Machine-learning estimates, not calculations

[ML-predicted HSE06] hexagonal BN, one Sn atom in place of a host B atom adjacent to a single Si atom replacing B (remark: shallow levels aren't counted): transition level above valence band (+1/0) = 2.38 eV
[estimated HSE06] wurtzite AlN in P63mc, nearest-neighbor pair of a K interstitial and a La atom occupying an Al site (remark: shallow levels aren't counted): ε(+1/-1) − E_V = 5.35 eV